Every entry in this file is a machine-learned estimate of what the listed functional would return, not a calculated or measured result. Some random noise has been added.

What does surrogate r2SCAN+rVV10 give for the separation energy per unit area (after relaxation, impurity kept on the side that minimizes the energy) of the Mo(110)-on-SrO-ended cubic perovskite-type SrTiO3(001) interface carrying 13.2 atoms of F per square nanometre (remark: this method failed a lab check: a work of adhesion's change between two substrates)? 1.1 J/m2.
Q: What is the surrogate r2SCAN+rVV10 impurity-modified work of separation for the Sc(0001)/TaN-ended Ta2N(11-21) (ε-Fe2N structure) stack with C impurities at 5.9e14 cm⁻² between the layers (remark: this method has passed no lab check, and failed one on pairs that react)? A: about 3.8 J/m².
We consider Ag(111) bonded to NiGe(111) (MnP structure) with 8.6 atoms/nm² of F in between (remark: this method has passed no lab check, and failed one on pairs that react), for which the surrogate r2SCAN+rVV10 interfacial work of separation (both surfaces relaxed, impurity retained by the one that binds it more strongly) is 0.9 J/m2.
The relaxed separation energy per unit area that surrogate r2SCAN assigns to Ir(111) on Pt-ended PtCoO2(0001) (delafossite structure) with 6.3 atoms/nm² of S between them (remark: not checked against measurements) is 1.69 J/m2.
For the Cu(111)/NiGe(111) (MnP structure) boundary decorated with 7.4 atoms/nm² of Zr (remark: this method has passed no lab check, and failed one on pairs that react), the interfacial work of separation at the surrogate r2SCAN+rVV10 level of theory is 2.97 J/m2.
Result for Al(111) on fluorite-type SrF2(110) with an amount of F equivalent to 3/4 ML where the two meet (remark: this method failed a lab check: a work of adhesion's change between two substrates), surrogate r2SCAN+rVV10 level, relaxed separation work: 1.04 J/m².
Evaluating the work of separation after relaxation for VSi-ended A15-type V3Si(001) coated with In(101), with an amount of Cl equivalent to 1.17 ML at the boundary (remark: this method has passed no lab check, and failed one on pairs that react) with surrogate r2SCAN+rVV10 gives 1.3 J/m2.
Next is the Sn(100)/FeB-type HfSi(210) boundary decorated with 4.7e14 N atoms per square centimetre (remark: not checked against measurements), where surrogate r2SCAN puts the work of separation (relaxed separated slabs minus the joined interface, per unit area, with the impurity on its preferred side) at about 0.9 J/m2.
For a system consisting of the interface between Co(0001) and delafossite-type PdCoO2(01-12) containing 13.1 atoms/nm² of H (remark: this method has passed no lab check, and failed one on pairs that react), the surrogate r2SCAN+rVV10 relaxed separation energy per unit area is 1.37 J/m².
